These notes report only estimates from a machine-learned model of what the named methods would give, not calculations or measurements. Some random noise has been added.

Based on ML-predicted HSE06, the defect-defect binding energy for a complex of Ni at a site normally held by Ge and an extra Li atom between lattice sites at nearest-neighbour separation in SiGe, ordered as zinc blende (the real alloy is random) (remark: all defects neutral) is estimated at 1.45 eV.
For the neutral complex binding energy for the Sn-on-Si substitution next to interstitial Zr in Si, the ML-predicted HSE06 value is 0.3 eV.
Our ML-predicted HSE06 estimate of the pair binding energy (energy of the isolated neutral defects minus that of the neutral pair) for a single O vacancy in the first coordination shell of substitutional Sb on the O site in hafnon, HfSiO4 is 3.22 eV.
Modelling In(101) bonded to C40-type NbSi2(0001) with O at an areal density of 6.3 nm^-2 in between (remark: not checked against measurements) with ML-predicted r2SCAN, one finds that the film-substrate work of separation (including relaxation, with the impurity remaining on the surface where it is more stable) is 0.6 J/m2.
The short answer is that the ML-predicted r2SCAN+rVV10 work of adhesion (energy per area to part the interface into relaxed surfaces, leaving the impurity where the energy is lower) for ZrO2(001) (tetragonal zirconia structure) covered first with a sheet density of 7.0e14 B atoms per cm² and then with Y(0001) (remark: this method failed a lab check: a work of adhesion's change between two substrates) is 1.5 J/m2.
This section concerns a single Ru interstitial and the Ni_i defect side by side in CdTe, whose neutral complex binding energy in ML-predicted HSE06 is about 1.6 eV.
What does ML-predicted HSE06 give for the pairing energy (isolated neutral defects minus neutral pair, positive if bound) of the first-neighbour pair formed by substitutional O on the Ge site and an extra Co atom between lattice sites in SiGe, ordered as zinc blende (the real alloy is random)? 1.9 eV.
For a single N2V defect in Si (Fd-3m) with the Cr interstitial attached, we find the ML-predicted HSE06 sequential binding energy (energy with which the preformed neutral cluster holds one further neutral interstitial) to be about 1.8 eV.
With ML-predicted HSE06, the pair dissociation energy (energy needed to split the neutral pair into isolated neutral defects) for vanadium at a site normally held by Si immediately neighbouring Re occupying one Zr site in zircon, ZrSiO4 is about 3.7 eV.
Applied to one Ga atom in place of a host Si atom and the O monovacancy on neighbouring sites in HfSiO4 (I41/amd), ML-predicted HSE06 gives the pair binding energy (neutral charge states, negative if unbound) as 3.9 eV.
[ML-predicted r2SCAN] The segregation energy (best interface site versus semiconductor bulk, negative values favour pile-up) for a single S interstitial sitting between the TiAl2 (relaxed from COD 1528043) film and the Si(001) surface (remark: an idealized interface) is -2.7 eV.
This section concerns the W(110)/TiC(110) (rock salt structure) boundary decorated with B at a dose of 1.1e15 cm^-2 (remark: this method has passed no lab check, and failed one on pairs that react), whose work of adhesion (energy per area to part the interface into relaxed surfaces, leaving the impurity where the energy is lower) in ML-predicted r2SCAN+rVV10 is 3.8 J/m².
The short answer is that the ML-predicted r2SCAN+rVV10 work of adhesion (energy per area to part the interface into relaxed surfaces, leaving the impurity where the energy is lower) for baddeleyite-type ZrO2(111) coated with Na(110), with Mg at a coverage of 0.62 ML at the boundary (remark: this method failed a lab check: a work of adhesion's change between two substrates) is about 0.7 J/m².
